# Estimates from a network trained on simulations for possibly hypothetical materials (not first-principles results)

compound, method, interface dipole [eV]
"R-3 ZnPdF6(01-12) on F-43m InAs(110), fit 2", ML-r2SCAN+rVV10, 2.8
GeSb2Te4(0001)/Sr2PdO3(001) junction, ML-r2SCAN+rVV10, 1.4
Te(10-10)/monoclinic HfZrO4(10-2) [ferroelectric hafnia (210)] junction, ML-r2SCAN+rVV10, -0.2
SrMoO4(001)/rhombohedral CuAlO2(01-12) junction, ML-r2SCAN+rVV10, -0.8
ZnTiO3(0001)/HgCdTe2(100) [zincblende (110)] junction, ML-r2SCAN+rVV10, 0.1
"Dy(0001)/SiSe2(010) junction, lattice match 2", ML-r2SCAN+rVV10, -1.3
Ti(10-10)/Ba2ZnN2(001) junction, ML-r2SCAN+rVV10, 3.0
CrSb(0001)/RuSe2(100) junction, ML-r2SCAN+rVV10, -1.2
Ge(100)/BaSnO3(100) junction, ML-r2SCAN+rVV10, 0.6
Pm-3m Ti3AlN(100) on Pbam Pb3O4(110), ML-r2SCAN+rVV10, -0.1
SrF2(110)/Ba2ZnAs2(110) junction, ML-r2SCAN+rVV10, -0.4
CaCrO4(100)/AgInO2(01-12) junction, ML-r2SCAN+rVV10, 0.1